Surrogate-model predictions for real and hypothetical materials (not simulated directly).

The (011) surface of CaZn2O3 [Immm] was studied in ML-DFT (r2SCAN), where its E_surf equals 1.06 J/m^2. The (21-30) face of lanthanum palladium antimonide La2Pd6Sb3 [#189] was studied in ML-DFT (r2SCAN), where its E_surf equals 0.99 J/m^2. The (021) face of intermetallic Y2ThRu [#62] was studied in ML-DFT (r2SCAN), where its E_surf equals 1.13 J/m^2. Within ML-r2SCAN+rVV10, the (001) face of copper cadmium aluminum sulfide CuCd2AlS4 [#82] is found to have an E_surf of 0.85 J/m^2. The (100) face of Fe4SiAs2 [#140] was studied in ML-r2SCAN+rVV10, where its E_surf equals 1.11 J/m^2. The (02-21) face of intermetallic CsMn3In4Ga2 [#143] was studied in ML-r2SCAN+rVV10, where its E_surf equals 0.70 J/m^2. Within ML-r2SCAN+rVV10, the (110) face of cesium sodium lead oxide CsNaPbO3 [#63] is found to have an E_surf of 0.50 J/m^2. The (11-20) surface of Rb2GeF6 [P63mc] was studied in ML-DFT (r2SCAN), where its E_surf equals 0.21 J/m^2.